Learned estimates of DFT results for real and hypothetical materials (not simulated directly)

Compound, Functional, Remark, Barrier height ΦBn [eV]
monolayer WSSe (S side down) on Au(100), ML-r2SCAN+rVV10 with HSE06 band edges, this method failed a lab check, 0.7